Estimates for ideal, clean interfaces

Pm-3m LaSn3 (110) grown on R-3m CaCN2 (11-20) | estimated r2SCAN+rVV10 (remark: this method failed a lab check: work of separation) | interface separation energy 1.05 J/m2
Pm-3n Nb3Te(100) on P-3m1 Ge2Sb2Te5(0001) | estimated r2SCAN+rVV10 (remark: this method failed a lab check: work of separation) | interface separation energy 2.14 J/m2
P-6m2 GaSe (0001) grown on F-43m GaN (111)A | estimated r2SCAN+rVV10 | interface separation energy 0.56 J/m2
Cmcm YGe3 (001) grown on R-3m SmSI (0001) | estimated r2SCAN+rVV10 (remark: this method failed a lab check: work of separation) | interface separation energy 0.31 J/m2
Fm-3m Cu(100) on P3121 AlPO4(0001) | estimated r2SCAN+rVV10 (remark: this method failed a lab check: work of separation) | interface separation energy 1.23 J/m2
P-6m2 MoP (10-11) grown on I4_1/amd Sn (100) | estimated r2SCAN+rVV10 | interface separation energy 2.22 J/m2
Mo (110)/N-terminated TaN (11−21) (ε-TaN type) stack | estimated r2SCAN+rVV10 (remark: this method has passed no lab check, and failed one on pairs that react) | work of interfacial separation per unit area 3.77 J/m2
Pt (111)/rock salt-structured HfC (110) stack | estimated r2SCAN+rVV10 (remark: this method has passed no lab check, and failed one on pairs that react) | work of interfacial separation per unit area 5.06 J/m2
Fm-3m Co2MnSi(110) on Fm-3m Co2FeGa(100) | estimated r2SCAN+rVV10 | interface separation energy 4.39 J/m2
I4_1/amd HfSiO4 (110) grown on Fm-3m KBr (100) | estimated r2SCAN+rVV10 | interface separation energy 0.37 J/m2
Pnnm Pd2B (110) grown on Fm-3m Ag (111) | estimated r2SCAN+rVV10 | interface separation energy 2.13 J/m2
Fm-3m LuN(100) on I-42d SiO2(001) | estimated r2SCAN+rVV10 | interface separation energy 2.93 J/m2
P-3m1 Ti2O (01-11) grown on C2/m TaSb2 (20-1) | estimated r2SCAN+rVV10 | interface separation energy 2.39 J/m2
I4/mcm Ta5Ge3(110) on Pnnm CuSe2(010) | estimated r2SCAN+rVV10 | interface separation energy 3.29 J/m2
Cmcm ZrSi (010) grown on Cmcm SrSn (001) | estimated r2SCAN+rVV10 | interface separation energy 1.25 J/m2
I-4 ZnIn2Se4(100) on P4/nmm BaHfN2(001) | estimated r2SCAN+rVV10 | interface separation energy 0.51 J/m2
Cmcm NbB(001) on I-4 BAsO4(100) | estimated r2SCAN+rVV10 (remark: this method failed a lab check: work of separation) | interface separation energy 2.55 J/m2
Pnma Cr3C2 (001) grown on Im-3m V (110) | estimated r2SCAN+rVV10 | interface separation energy 5.96 J/m2
I-4 ZnGa2Te4 (100) grown on R-3m CuFeO2 (01-12) | estimated r2SCAN+rVV10 | interface separation energy 0.45 J/m2
P6_3/mmc Ti2AlC (0001) grown on I4_1/a CaWO4 (101) | estimated r2SCAN+rVV10 (remark: this method failed a lab check: work of separation) | interface separation energy 1.77 J/m2
Pm-3m TiTc (100) grown on Fm-3m Al (111) | estimated r2SCAN+rVV10 | interface separation energy 5.07 J/m2
La (111)/FeB-structured TiSi (001) stack | estimated r2SCAN+rVV10 (remark: this method has passed no lab check, and failed one on pairs that react) | work of interfacial separation per unit area 2.51 J/m2
Pm-3m FeNi3(100) on P63/mmc Tl(0001) | estimated r2SCAN+rVV10 | interface separation energy 2.29 J/m2
P6_3/mmc Tb (0001) grown on P6_3/mmc Ti2InN (10-10) | estimated r2SCAN+rVV10 | interface separation energy 2.6 J/m2
Fm-3m Ag (111) grown on P-3m1 TiS2 (0001) | estimated r2SCAN+rVV10 (remark: this method failed a lab check: work of separation) | interface separation energy 1.18 J/m2
Fm-3m Au (111) grown on R-3c Cr2O3 (0001) | estimated r2SCAN+rVV10 (remark: this method failed a lab check: work of separation) | interface separation energy 1.08 J/m2
Fm-3m ScS(100) on Pm-3m ScPt(110) | estimated r2SCAN+rVV10 | interface separation energy 1.31 J/m2
F-43m GaN (110) grown on I4/mmm Ca4Sb2O (001) | estimated r2SCAN+rVV10 | interface separation energy 1.65 J/m2
Nb (110)/MnP-structured PtSi (111) stack | estimated r2SCAN+rVV10 (remark: this method has passed no lab check, and failed one on pairs that react) | work of interfacial separation per unit area 3.85 J/m2
P2_12_12 Pd7Se4 (110) grown on P6/mmm NbAu2 (10-11) | estimated r2SCAN+rVV10 | interface separation energy 2.77 J/m2
Fm-3m ThSe (100) grown on F-43m GaAs (110) | estimated r2SCAN+rVV10 (remark: this method failed a lab check: work of separation) | interface separation energy 1.2 J/m2
Pm-3m FeRh(110) on Fd-3m HfW2(110) | estimated r2SCAN+rVV10 | interface separation energy 4.8 J/m2